Estimated by a model fitted to DFT

low quartz (SiO2), F_O-Y_Si pair | estimated HSE06 | binding energy (positive if they attract) (F_O(+1) + Y_Si(+1) → F_O–Y_Si(+2)): 1.1 eV
wurtzite GaN (P63mc), interstitial Cl directly beside substitutional Zn on the Ga site | surrogate HSE06 | complex binding energy, Zn_Ga(-1) + Cl_i(0) → Zn_Ga–Cl_i(-1): 0.55 eV
HfO2 (Pca21), Al_Hf-Br_O complex | ML-HSE06 | binding energy of the +2 complex: 1.82 eV
C (Fd-3m), one Ge atom in place of a host C atom directly beside Re at a site normally held by C | ML-HSE06 | energy gain upon Ge_C(0) + Re_C(-1) → Ge_C–Re_C(-1): 0.01 eV
Si2N2O (Cmc21), F atom at an interstitial site beside a B_Si substitution | ML-HSE06 | neutral-state association energy: 1.95 eV
quartz-type GeO2, single Li atom replacing Ge with the Ba-on-Ge substitution as its nearest neighbour | estimated HSE06 | binding energy in the neutral charge state: 4.03 eV
HfZrO4 (Pc), Y at a site normally held by Hf and Li substituting for Hf on neighbouring sites, an ordered alloy | ML-predicted HSE06 | pair binding energy (Li_Hf(+1) + Y_Hf(0) → Li_Hf–Y_Hf(+1)): 1.1 eV
2H-MoS2 (P63/mmc), scandium atom occupying a molybdenum site next to a Zn_Mo substitution | ML-predicted HSE06 | binding energy associated with Sc_Mo(-1) + Zn_Mo(-2) → Sc_Mo–Zn_Mo(-3): -0.42 eV
Si-I, complex of an extra, interstitial Cl atom and a Mn atom at an interstitial site | surrogate HSE06 | energy gain upon Cl_i(0) + Mn_i(0) → Cl_i–Mn_i(0): 1.31 eV
rutile SnO2, Al_Sn-Be_Sn complex | estimated HSE06 | binding energy (positive if they attract) (Al_Sn(-1) + Be_Sn(0) → Al_Sn–Be_Sn(-1)): 0.64 eV
rock-salt MgO, C on O's site next to N on O's site | ML-predicted HSE06 | binding energy with pair and constituents neutral: 1.82 eV
diamond-cubic Ge (Fd-3m), In at a Ge site beside an Al_Ge substitution | ML-predicted HSE06 | binding energy (positive if they attract) (Al_Ge(-1) + In_Ge(-1) + 2 h⁺ → Al_Ge–In_Ge(0)): -0.12 eV
InGaZnO4 (P2/m), nearest-neighbor pair of Zr on the In site and Al at a Zn site, an ordered alloy | ML-estimated HSE06 | energy gain upon Al_Zn(+1) + Zr_In(+1) → Al_Zn–Zr_In(+2): -0.21 eV
h-BN (P63/mmc), nearest-neighbor pair of substitutional Ti on the B sublattice and substitutional As on the N sublattice | ML-predicted HSE06 | complex binding energy, As_N(+2) + Ti_B(+1) → As_N–Ti_B(+3): -0.06 eV
4H-silicon carbide, defect pair of Si on the C site and an interstitial vanadium atom | ML-estimated hybrid DFT (HSE06) | Eb for neutral defects (energy cost of separating the pair): 0.64 eV
wurtzite AlN, Sn_Al-Cr_i complex | estimated HSE06 | binding energy (positive if they attract) (Sn_Al(-1) + Cr_i(0) → Sn_Al–Cr_i(-1)): 1.02 eV
α-Al2O3, Cd on Al's site next to Na on Al's site | estimated HSE06 | binding energy at E_F = mid-gap: -0.85 eV
tetragonal SrTiO3, nearest-neighbour configuration of one Li atom in an interstitial position and Si occupying one Ti site | estimated HSE06 | binding energy (positive if they attract) (Si_Ti(0) + Li_i(+1) → Si_Ti–Li_i(+1)): 0.08 eV
rutile TiO2, In_Ti-Y_Ti complex | ML-predicted HSE06 | defect-pair binding energy for In_Ti(0) + Y_Ti(+1) → In_Ti–Y_Ti(+1): 0.4 eV
zinc-blende GaAs, one Li atom in an interstitial position adjacent to a single Na atom replacing Ga | ML-HSE06 | binding energy for E_F pinned at the conduction band's bottom: 0.83 eV
alpha-tin monoxide (P4/nmm, No. 129), defect pair of Mg on the Sn site and the vanadium interstitial | ML-HSE06 | binding energy (positive if they attract) (Mg_Sn(-2) + vanadium_i(+3) → Mg_Sn–vanadium_i(+1)): 2.28 eV
β-Si3N4 (P63/m), nearest-neighbour configuration of a single Si vacancy and the N monovacancy | ML-predicted HSE06 | binding energy at E_F = mid-gap: 4.54 eV
zircon-type HfSiO4, P on Si's site next to interstitial Be | ML-HSE06 | complex binding energy for total charge +1: 1.07 eV
β-Ga2O3, Fe_Ga substitution next to hafnium on the gallium site | ML-predicted HSE06 | energy released by the reaction Fe_Ga(0) + Hf_Ga(+1) → Fe_Ga–Hf_Ga(+1): 0.06 eV